{"formula": "Zn6Cu6Ir13", "sg": "P-3m1", "xc": "ML-r2SCAN", "highest plasma frequency ω_p in any direction [eV]": 5.6}
{"formula": "intermetallic Zr5ScSnAu3", "sg": "Cmmm, #65", "xc": "ML-r2SCAN", "highest plasma frequency ω_p in any direction [eV]": 3.3}